Machine-learning estimates, not calculations

Nb(111) deposited on K2O(111) by estimated r²SCAN+rVV10 (remark: this method failed a lab check: work of separation) => work of separation 2.1 J/m^2
Cr3C2(100) deposited on Nb3B2(111) by estimated r²SCAN+rVV10 => work of separation 4.9 J/m^2